Task: estimate the ML-r2SCAN+rVV10 with HSE06 band edges result for H vacancy in C7H10Cr3FNO12Bi3 (space group P-1) (remark: further charges may be stable).
Answer: acceptor level (0/-) above Ev 3.07 eV

Task: estimate the ML-HSE result for magnesium substituting for lutetium (Mg_Lu) in lutetium tantalate (space group No. 15) (remark: further charges may be stable).
Answer: acceptor level (0/-) above Ev 0.58 eV

Task: estimate the ML-r2SCAN+rVV10 with HSE06 band edges result for antisite barium on the fluorine sublattice (Ba_F) in Ba2NbF8 (space group No. 62) (remark: further charges may be stable).
Answer: acceptor level (0/-) above Ev 2.70 eV

Task: estimate the ML-HSE result for carbon substituting for oxygen (C_O) in silicon oxide phosphate (space group No. 148) (remark: further charges may be stable).
Answer: acceptor level (0/-) above Ev 4.48 eV

Task: estimate the ML-HSE result for nitrogen substituting for selenium (N_Se) in lanthanum diselenide (space group No. 14) (remark: further charges may be stable).
Answer: acceptor level (0/-) above Ev 0.03 eV

Task: estimate the ML-r2SCAN+rVV10 with HSE06 band edges result for arsenic substituting for tellurium (As_Te) in CsYCd2Te4 (space group No. 12) (remark: further charges may be stable).
Answer: acceptor level (0/-) above Ev 0.31 eV

Q: What does ML-r2SCAN with HSE06 band edges give for antisite platinum on the barium sublattice (Pt_Ba) in BaPt2O5 (space group No. 187) (remark: further charges may be stable)?
A: The acceptor level (0/-) above Ev is 1.82 eV.

Task: estimate the ML-DD-RSH-CAM result for carbon substituting for arsenic (C_As) in lanthanum diarsenide (space group No. 14) (remark: further charges may be stable).
Answer: acceptor level (0/-) above Ev 0.16 eV

Q: What does ML-DD-RSH-CAM give for a thallium vacancy defect (Vac_Tl) in Tl2Zn(F2P2O7)2·2H2O (space group No. 2) (remark: further charges may be stable)?
A: The acceptor level (0/-) above Ev is 3.09 eV.

Task: estimate the ML-r2SCAN with HSE06 band edges result for Li on Mg's site in MgSeO3 (space group Pnma) (remark: further charges may be stable).
Answer: acceptor level (0/-) above Ev 0.99 eV

Q: What does ML-HSE give for antisite arsenic on the gallium sublattice (As_Ga) in Ga3InAs4 (space group No. 215) (remark: further charges may be stable)?
A: The acceptor level (0/-) above Ev is 1.39 eV.

Task: estimate the ML-DD-RSH-CAM result for molybdenum substituting for antimony (Mo_Sb) in Zn4Sb2O9 (space group No. 165) (remark: further charges may be stable).
Answer: acceptor level (0/-) above Ev 4.29 eV

Q: What does ML-HSE give for the hydrogen interstitial (H_i) in AgCuAl2O4 (space group No. 187) (remark: further charges may be stable)?
A: The acceptor level (0/-) above Ev is 2.07 eV.

Q: What does ML-r2SCAN+rVV10 with HSE06 band edges give for Te on Cs's site in Cs2Sn2Te3 (space group I213) (remark: further charges may be stable)?
A: The acceptor level (0/-) above Ev is 0.52 eV.

Q: What does ML-HSE give for Er on Te's site in LaYTe3 (space group Cmcm) (remark: further charges may be stable; 4f levels left out)?
A: The acceptor level (0/-) above Ev is 0.70 eV.

Q: What does ML-r2SCAN+rVV10 with HSE06 band edges give for interstitial H in RbAuSe (space group Cmcm) (remark: further charges may be stable)?
A: The acceptor level (0/-) above Ev is 1.42 eV.

Task: estimate the ML-HSE result for aluminum substituting for lutetium (Al_Lu) in LuGeSe3 (space group No. 14) (remark: further charges may be stable).
Answer: acceptor level (0/-) above Ev 1.92 eV

Q: What does ML-HSE give for bromine substituting for sulfur (Br_S) in zinc-blende magnesium sulfide (remark: further charges may be stable)?
A: The acceptor level (0/-) above Ev is 4.41 eV.

Task: estimate the ML-HSE result for arsenic substituting for boron (As_B) in RbZn2(BO3)Cl2 (space group No. 155) (remark: further charges may be stable).
Answer: acceptor level (0/-) above Ev 4.59 eV

Task: estimate the ML-r2SCAN with HSE06 band edges result for tungsten substituting for tantalum (W_Ta) in Sr2RhTaO6 (space group No. 87) (remark: further charges may be stable).
Answer: acceptor level (0/-) above Ev 2.79 eV

Task: estimate the ML-HSE result for N on Te's site in BaTe3 (space group P-421m) (remark: further charges may be stable).
Answer: acceptor level (0/-) above Ev 0.63 eV

Task: estimate the ML-HSE result for interstitial strontium (Sr_i) in SrLaON (space group No. 123) (remark: further charges may be stable).
Answer: acceptor level (0/-) above Ev 1.41 eV

Q: What does ML-DD-RSH-CAM give for S on F's site in LiAsF6 (space group R-3) (remark: further charges may be stable)?
A: The acceptor level (0/-) above Ev is 8.98 eV.

Task: estimate the ML-r2SCAN+rVV10 with HSE06 band edges result for Zn on Se's site in CdZnSe2 (space group Cm) (remark: further charges may be stable).
Answer: acceptor level (0/-) above Ev 1.88 eV

Q: What does ML-r2SCAN+rVV10 with HSE06 band edges give for interstitial mercury (Hg_i) in Hg5Al2Te8 (space group No. 119) (remark: further charges may be stable)?
A: The acceptor level (0/-) above Ev is 1.13 eV.

Q: What does ML-r2SCAN with HSE06 band edges give for chromium substituting for gallium (Cr_Ga) in silver gallium sulfide (space group No. 122) (remark: further charges may be stable)?
A: The acceptor level (0/-) above Ev is 1.68 eV.

Q: What does ML-HSE give for a fluorine vacancy defect (Vac_F) in Sr2AsPF14 (space group No. 2) (remark: further charges may be stable)?
A: The acceptor level (0/-) above Ev is 4.74 eV.

Q: What does ML-r2SCAN with HSE06 band edges give for lithium substituting for strontium (Li_Sr) in SrCa4O5 (space group No. 12) (remark: further charges may be stable)?
A: The acceptor level (0/-) above Ev is 0.90 eV.

Q: What does ML-HSE give for Ru on Zn's site in ZnBe2Se3 (space group Fdd2) (remark: further charges may be stable)?
A: The acceptor level (0/-) above Ev is 2.34 eV.

Q: What does ML-r2SCAN with HSE06 band edges give for phosphorus substituting for tellurium (P_Te) in MgTe2O5 (space group No. 60) (remark: further charges may be stable)?
A: The acceptor level (0/-) above Ev is 0.87 eV.

Q: What does ML-r2SCAN with HSE06 band edges give for lithium substituting for strontium (Li_Sr) in K2SrP4O12 (space group No. 82) (remark: further charges may be stable)?
A: The acceptor level (0/-) above Ev is 2.09 eV.

Q: What does ML-HSE give for carbon substituting for phosphorus (C_P) in Ca3Al4ZnP4S4 (space group No. 147) (remark: further charges may be stable)?
A: The acceptor level (0/-) above Ev is 0.16 eV.